Estimated by a model fitted to DFT

## corundum (Al2O3), aluminum divacancy (Vac(Al)–Vac(Al))
ML-estimated hybrid DFT (HSE06) results
remark: shallow levels aren't counted
transition level above valence band (-5/-6): 2.99 eV

## monoclinic HfO2 [P21/c], Ti on Hf's site next to interstitial H
ML-estimated hybrid DFT (HSE06) results
remark: shallow levels aren't counted
transition level above valence band (-2/-3): 5.58 eV

## diamond cubic Si [Fd-3m], interstitial Co next to interstitial Si
estimated hybrid DFT (HSE06) results
binding energy (positive if they attract) (Co_i(0) + Si_i(-1) → Co_i–Si_i(-1)): 1.71 eV

## 3C-SiC [F-43m], Ag on C's site next to interstitial Li
surrogate hybrid DFT (HSE06) results
remark: shallow levels aren't counted
transition level above valence band (+1/0): 0.79 eV